Machine-learning estimates, not calculations

Cr(110) on VB(111) (CrB structure) was studied in ML-estimated r2SCAN+rVV10 (remark: this method has passed no lab check, and failed one on pairs that react), where its reversible work per unit area to separate the interface into two free surfaces equals 4.77 J/m².
Within ML-estimated r2SCAN+rVV10, Cu$_3$VS$_4$(110) covered by PrCd(110) (remark: this method failed a lab check: work of separation) is found to have a work per unit area to separate the interface into two free surfaces of 1.88 J/m².
Within ML-estimated r2SCAN+rVV10, Pb(100) covered by β-Co(100) is found to have a work per unit area to separate the interface into two free surfaces of 2.43 J/m².
LuPO$_4$(110) covered by NbGa$_3$(101) was studied in ML-estimated r2SCAN+rVV10 (remark: this method failed a lab check: work of separation), where its work per unit area to separate the interface into two free surfaces equals 0.81 J/m².
Pm-3m PdCu3(100) on Fm-3m AgCl(100) was studied in ML-estimated r2SCAN+rVV10 (remark: this method failed a lab check: work of separation), where its work per unit area to separate the interface into two free surfaces equals 1.4 J/m².
I4/mmm CaO2(001) on P42/mnm ZnF2(110) was studied in ML-estimated r2SCAN+rVV10, where its work per unit area to separate the interface into two free surfaces equals 0.63 J/m².
Within ML-estimated r2SCAN+rVV10, Pt(100) covered by CuAl$_2$(110) is found to have a work per unit area to separate the interface into two free surfaces of 5.19 J/m².
Within ML-estimated r2SCAN+rVV10, cubic C(111) covered by Lu(10$\bar{1}$0) (remark: this method failed a lab check: work of separation) is found to have a work per unit area to separate the interface into two free surfaces of 5.49 J/m².
Within ML-estimated r2SCAN+rVV10, CaZn$_2$P$_2$(0001) covered by CaGeN$_2$(110) is found to have a work per unit area to separate the interface into two free surfaces of 1.15 J/m².
LuPd(100) covered by ScS(100) was studied in ML-estimated r2SCAN+rVV10, where its work per unit area to separate the interface into two free surfaces equals 1.59 J/m².
a Cu$_3$Au(111)/BaF$_2$(111) (fluorite type) stack was studied in ML-estimated r2SCAN+rVV10 (remark: this method failed a lab check: a work of adhesion's change between two substrates), where its reversible work per unit area to separate the interface into two free surfaces equals 0.5 J/m².
SrMoO$_4$(001) covered by WSi$_2$(110) was studied in ML-estimated r2SCAN+rVV10 (remark: this method failed a lab check: work of separation), where its work per unit area to separate the interface into two free surfaces equals 1.04 J/m².
Within ML-estimated r2SCAN+rVV10, Mn$_2$Au(103) covered by Pr(0001) is found to have a work per unit area to separate the interface into two free surfaces of 2.3 J/m².
Within ML-estimated r2SCAN+rVV10, Zr$_3$O(0001) covered by Cu(100) is found to have a work per unit area to separate the interface into two free surfaces of 3.76 J/m².
Within ML-estimated r2SCAN+rVV10, Bi$_2$S$_3$(100) covered by HoS(100) (remark: this method failed a lab check: work of separation) is found to have a work per unit area to separate the interface into two free surfaces of 1.12 J/m².
TbZn(100) covered by FePt(101) was studied in ML-estimated r2SCAN+rVV10, where its work per unit area to separate the interface into two free surfaces equals 3.81 J/m².
Within ML-estimated r2SCAN+rVV10, CaZnF$_4$(101) covered by YZn(100) (remark: this method failed a lab check: work of separation) is found to have a work per unit area to separate the interface into two free surfaces of 2.55 J/m².
Within ML-estimated r2SCAN+rVV10, Cmce CoGe2(111) on P63/mmc RhTe(10-10) is found to have a work per unit area to separate the interface into two free surfaces of 1.64 J/m².
Within ML-estimated r2SCAN+rVV10, Bi$_2$O$_2$Te(103) covered by cubic C(100) is found to have a work per unit area to separate the interface into two free surfaces of 2.09 J/m².
BaSb$_2$O$_6$(11$\bar{2}$0) covered by TiSi$_2$(010) (Fddd) was studied in ML-estimated r2SCAN+rVV10 (remark: this method failed a lab check: work of separation), where its work per unit area to separate the interface into two free surfaces equals 2.82 J/m².
a Rh(001)/MoN(10$\bar{1}$0) (δ-MoN type) stack was studied in ML-estimated r2SCAN+rVV10 (remark: this method has passed no lab check, and failed one on pairs that react), where its reversible work per unit area to separate the interface into two free surfaces equals 3.79 J/m².
Within ML-estimated r2SCAN+rVV10, TiO(201) covered by NbO(100) is found to have a work per unit area to separate the interface into two free surfaces of 3.04 J/m².
Fm-3m Ag(100) on I4/mmm SrGa4(103) was studied in ML-estimated r2SCAN+rVV10, where its work per unit area to separate the interface into two free surfaces equals 1.62 J/m².
Cmcm HfGe2(010) on Cmcm La3TaO7(001) was studied in ML-estimated r2SCAN+rVV10 (remark: this method failed a lab check: work of separation), where its work per unit area to separate the interface into two free surfaces equals 2.06 J/m².
HgIn(10$\bar{1}$4) covered by Mo$_2$C(101) was studied in ML-estimated r2SCAN+rVV10, where its work per unit area to separate the interface into two free surfaces equals 2.73 J/m².
ScNi$_2$(111) covered by TiSe$_2$(0001) was studied in ML-estimated r2SCAN+rVV10, where its work per unit area to separate the interface into two free surfaces equals 2.17 J/m².
K$_3$As(0001) covered by MgGeN$_2$(010) was studied in ML-estimated r2SCAN+rVV10, where its work per unit area to separate the interface into two free surfaces equals 0.59 J/m².
Within ML-estimated r2SCAN+rVV10, BaWO$_4$(001) covered by PtP$_2$(100) is found to have a work per unit area to separate the interface into two free surfaces of 0.84 J/m².
Within ML-estimated r2SCAN+rVV10, VP(10$\bar{1}$0) covered by FeSn(0001) is found to have a work per unit area to separate the interface into two free surfaces of 3.07 J/m².
Within ML-estimated r2SCAN+rVV10, ZnRh$_2$O$_4$(100) covered by RuO$_2$(110) (remark: this method failed a lab check: work of separation) is found to have a work per unit area to separate the interface into two free surfaces of 1.98 J/m².
Within ML-estimated r2SCAN+rVV10, I4/mmm NbGa3(101) on P63/mmc La(0001) is found to have a work per unit area to separate the interface into two free surfaces of 2.93 J/m².
Within ML-estimated r2SCAN+rVV10, P4/mmm MnAl(001) on I41/amd BaCu2O2(001) (remark: this method failed a lab check: work of separation) is found to have a work per unit area to separate the interface into two free surfaces of 1.92 J/m².